Estimated by a model fitted to DFT

[ML-predicted r²SCAN+rVV10] hexagonal Mo2GaC(0001)/monoclinic Ni3Sn4(100) stack: work per unit area to separate the interface into two free surfaces = 3.8 J/m2
[ML-predicted r²SCAN+rVV10] tetragonal PbTiO3(100)/cubic AlAs(100) stack: work per unit area to separate the interface into two free surfaces = 1.9 J/m2
[ML-predicted r²SCAN+rVV10] cubic Li2S(111)/cubic BN(110) stack: work per unit area to separate the interface into two free surfaces = 0.8 J/m2
[ML-predicted r²SCAN+rVV10] Cmcm ZrSi2(010) on P3112 V6C5(0001): work per unit area to separate the interface into two free surfaces = 4.5 J/m2
[ML-predicted r²SCAN+rVV10] α-Ge3N4(10-10)/tetragonal AlInP2(100) [zincblende (110)] stack: work per unit area to separate the interface into two free surfaces = 2.3 J/m2
[ML-predicted r²SCAN+rVV10] B3 BeTe(111)B/cubic Ge(111) stack: work per unit area to separate the interface into two free surfaces = 0.7 J/m2
[ML-predicted r²SCAN+rVV10] cubic LaZn(100)/orthorhombic WP2(021) stack: work per unit area to separate the interface into two free surfaces = 3.2 J/m2
[ML-predicted r²SCAN+rVV10] Pa-3 PdAs2(100) on I-4 Ni3P(100): work per unit area to separate the interface into two free surfaces = 2.5 J/m2
[ML-predicted r²SCAN+rVV10] tetragonal Ir3Si(110)/tetragonal BaO2(001) stack (remark: this method failed a lab check: work of separation): work per unit area to separate the interface into two free surfaces = 2.3 J/m2
[ML-predicted r²SCAN+rVV10] orthorhombic CaAg(001)/tetragonal Cu2CdSiTe4(001) stack (remark: this method failed a lab check: work of separation): work per unit area to separate the interface into two free surfaces = 1.3 J/m2
[ML-predicted r²SCAN+rVV10] P-43m Cu3NbSe4(100) on Pnma CaTiO3(010): work per unit area to separate the interface into two free surfaces = 1 J/m2
[ML-predicted r²SCAN+rVV10] trigonal AlPO4(0001)/tetragonal Ca3BN3(110) stack: work per unit area to separate the interface into two free surfaces = 2.3 J/m2
[ML-predicted r²SCAN+rVV10] Bi(0001) in contact with Ta-terminated tungsten carbide-type TaN(10−11) (remark: this method has passed no lab check, and failed one on pairs that react): reversible work per unit area to separate the interface into two free surfaces = 1.6 J/m2
[ML-predicted r²SCAN+rVV10] orthorhombic LiC(011)/cubic Cu3TaSe4(100) stack: work per unit area to separate the interface into two free surfaces = 0.8 J/m2
[ML-predicted r²SCAN+rVV10] cubic TiIr3(100)/trigonal TiTe2(0001) stack: work per unit area to separate the interface into two free surfaces = 2 J/m2
[ML-predicted r²SCAN+rVV10] Pm-3n Mo3Ge(111) on Fd-3m Bi2Ir2O7(111): work per unit area to separate the interface into two free surfaces = 3.6 J/m2